In place of calculations or measurements, all entries below give a machine-learned model's estimate of what the named method would yield. Some random noise has been added.

[estimated HSE06] The vacancy-dopant cluster binding energy (amount by which the neutral cluster lies below all its isolated neutral parts) for the dopant-decorated vacancy AlS3V in germanium is about 7.0 eV.
The relaxed adhesion energy (work per area to split the interface, minimized over which surface keeps the impurity) obtained with estimated r2SCAN for Sc2O3(110) (bixbyite structure) covered first with C at a coverage of 0.33 ML and then with Mo(110) (remark: not checked against measurements) is about 1.22 J/m2.
This section concerns a single Ti interstitial at the interface of Si(001) with an overlayer of PtGe (MnP type) (remark: an idealized interface), whose bulk-to-interface transfer energy (dopant energy at the best interface site minus that in the semiconductor) in estimated r2SCAN is about -2.06 eV.
Our estimated r2SCAN estimate of the segregation energy (best interface site versus semiconductor bulk, negative values favour pile-up) for the Ni_i defect sitting between the ErSi film and the Si(110) surface (remark: an idealized interface) is about -1.2 eV.
With estimated r2SCAN, the solute segregation energy (energy with the dopant at its preferred interface site less that with it in the semiconductor) for interstitial Cl in the interfacial region of LaRu2/Ge(001) (remark: an idealized interface) is -4.9 eV.
When the Sr_Si substitutional defect and W substituting for Si in adjacent positions in the SiGe, ordered as zinc blende (the real alloy is random) lattice is treated with estimated HSE06, the binding energy (cost of moving the two defects far apart, all species neutral) is about 1.0 eV.
